Neural-network predictions (not calculations).

With ML-DFT (r2SCAN), we obtain for AlMoO<sub>2</sub>(CrO<sub>4</sub>) (P1, triclinic) a single-crystal elastic constant C13 of 119 GPa.
With ML-r2SCAN+U+rVV10, we obtain for HfZr<sub>7</sub>Fe<sub>8</sub>Cl<sub>48</sub> (P-1, triclinic) an electron DOS effective mass of 10.5 m₀.
Calculations on GdTaC<sub>2</sub> (R-3m, rhombohedral) with ML-DFT (r2SCAN) yield a highest magnetic moment on any atom of 6.8 Bohr magnetons.
With ML-DFT (r2SCAN), we obtain for YPd8Zn2 (C2/m) an imaginary part of the interband dielectric function at 0.5 eV of 68.
With ML-DFT (r2SCAN), we obtain for Ru<sub>5</sub>AgSe (P4/mmm, tetragonal) a ⟨ε<sub>2</sub>^inter⟩ (800–2500 nm) of 67.2.
Calculations on vanadium monosulfide (P1, triclinic) with ML-DFT (r2SCAN) yield an energetic preference for ferromagnetism over the lowest-lying alternative ordering of -216 meV per magnetic atom.
Calculations on HfOs6B5 (Immm) with ML-DFT (r2SCAN) yield an imaginary part of the interband dielectric function at 5 eV of 13.5.
Calculations on Be<sub>3</sub>Mn<sub>4</sub>Ge<sub>3</sub>O<sub>12</sub>S (P-43n, cubic) with ML-r2SCAN+U and HSE06 yield a normal-incidence reflectance below the band gap of 0.076.
With ML-r2SCAN+rVV10, we obtain for Rb<sub>5</sub>TlI<sub>6</sub> (C2/m, monoclinic) (evaluated at temperature T = 300 K) a lattice thermal conductivity κ<sub>l</sub> in the c direction of 0.62 W m⁻¹ K⁻¹.
With ML-DFT (r2SCAN), we obtain for Cs<sub>2</sub>MgBe<sub>2</sub>S<sub>4</sub> (C2/m, monoclinic) a r2SCAN band gap without spin-orbit coupling of 3.47 eV.
With ML-DFT (r2SCAN), we obtain for BaAg(TeO<sub>3</sub>)<sub>2</sub> (R3m, rhombohedral) (evaluated at temperature T = 300 K) a lattice thermal conductivity κ<sub>l</sub> in the c direction of 0.83 W m⁻¹ K⁻¹.
With ML-DFT (r2SCAN), we obtain for Ti<sub>2</sub>Mn<sub>2</sub>AlMo<sub>4</sub> (P-3m1, trigonal) a figure of merit ρ<sub>0λ</sub> of 19.7 ×10⁻¹⁶ Ω m².
Calculations on Ba<sub>2</sub>AgGa<sub>4</sub>Ge<sub>3</sub> (P-4m2, tetragonal) with ML-DFT (r2SCAN) yield an imaginary part of the interband dielectric function at 0.5 eV of 64.
With ML-r2SCAN+U shifted to the HSE06 gap, we obtain for Na<sub>2</sub>MgCrF<sub>6</sub> (R3, rhombohedral) a n(0) of 1.405.
Calculations on Al<sub>4</sub>InGa<sub>21</sub>As<sub>26</sub> (Pmmm, orthorhombic) with ML-r2SCAN+rVV10 yield a largest gap in the phonon spectrum of 36 1/cm.
With ML-r2SCAN+rVV10, we obtain for BaSr<sub>3</sub>Ca<sub>4</sub>Zn<sub>4</sub>P<sub>8</sub> (Cmc2<sub>1</sub>, orthorhombic) (evaluated at temperature T = 300 K) a median phonon MFP for thermal transport of 31.2 nm.